The numbers that follow are not calculations or measurements: all are machine-learned estimates of what the specified method would give. Some random noise has been added.

Modelling silicon containing interstitial H attached to a complex of one vacancy and one Zn on adjoining lattice sites with ML-predicted HSE06, one finds that the capture energy (drop in energy on adding one neutral interstitial to the neutral cluster) is 2.5 eV.
For reference, the ML-predicted HSE06 binding energy for a pair of adjacent defects in SiGe comprising one Au atom in an interstitial position and one Li atom in an interstitial position (remark: all defects neutral) is about 0.6 eV.
For reference, the ML-predicted HSE06 pair binding strength (energy by which the neutral pair lies below its separate neutral constituents) for Al at a site normally held by Ge with a single Li interstitial as its nearest neighbour in germanium is 1.0 eV.
We report the ML-predicted HSE06 pair binding energy (energy of the isolated neutral defects minus that of the neutral pair) for a single Ge atom replacing Si as a nearest neighbour of Ti on the Si sublattice in Si as about 0.4 eV.
The short answer is that the ML-predicted HSE06 pair binding energy (neutral charge states, negative if unbound) for the 1NN complex of a vacant Si site with one Au atom in place of a host Si atom in SiGe, ordered as zinc blende (the real alloy is random) is 1.56 eV.
Within ML-predicted HSE06, the interstitial detachment energy (cost of moving the added interstitial far from the cluster, all species neutral) for the defect in silicon made by adding one O atom in an interstitial position to a vacant site bordered by one S in substitutional positions comes to 2.2 eV.
With ML-predicted HSE06, the defect-pair binding energy for the 1NN complex of Ta at a site normally held by Si with Bi on the Si sublattice in SiGe, ordered as zinc blende (the real alloy is random) (remark: all defects neutral) is about 0.6 eV.
The ML-predicted HSE06 result for the interstitial binding energy (relative to the existing neutral cluster and a distant neutral interstitial, positive if bound) of a single O interstitial attached to a complex of one vacancy and one Sn on adjoining lattice sites in germanium is 1.8 eV.
Based on ML-predicted HSE06, the pairwise binding energy for an extra Cu atom between lattice sites and the Ag_i defect side by side in SiGe (F-43m) (remark: all defects neutral) is estimated at 0.11 eV.
For reference, the ML-predicted HSE06 total vacancy-dopant binding energy for a vacant site bordered by two Mg and one Al in substitutional positions in germanium (remark: all defects neutral) is about 2.9 eV.
When a complex of Sc occupying one Si site and one Mo atom in an interstitial position at nearest-neighbour separation in Si (Fd-3m) is treated with ML-predicted HSE06, the complex binding energy (sum of the two neutral formation energies minus that of the neutral pair) is 2.03 eV.
The ML-predicted HSE06 number for the pair binding energy (energy of the isolated neutral defects minus that of the neutral pair) of F at a site normally held by Ge and the Na-on-Si substitution side by side in SiGe, ordered as zinc blende (the real alloy is random) is about 3.77 eV.
In this work, the capture energy (drop in energy on adding one neutral interstitial to the neutral cluster) for Al at an interstitial site held at a vacancy with three N on neighbouring lattice sites in Si at the ML-predicted HSE06 level is about 2.8 eV.
For the Mo_i defect and substitutional O in adjacent positions in the silicon lattice, ML-predicted HSE06 gives the neutral-pair binding energy (positive when the pair is more stable than its separate neutral parts) as about 2.3 eV.
According to ML-predicted HSE06, the interstitial trapping energy for the P4V cluster in Ge (Fd-3m) after capturing a single Co interstitial (remark: all defects neutral) equals 3.4 eV.
Q: What is the ML-predicted HSE06 pair binding strength (energy by which the neutral pair lies below its separate neutral constituents) for the S-on-Ge substitution with one As atom in place of a host Ge atom as its nearest neighbour in SiGe, ordered as zinc blende (the real alloy is random)? A: 0.3 eV.
The ML-predicted HSE06 prediction for the incremental binding energy (separate cluster and interstitial minus the combined complex, all neutral) of the complex formed when Li at an interstitial site joins a vacant site bordered by two Be in substitutional positions in Ge (Fd-3m) is about 1.58 eV.
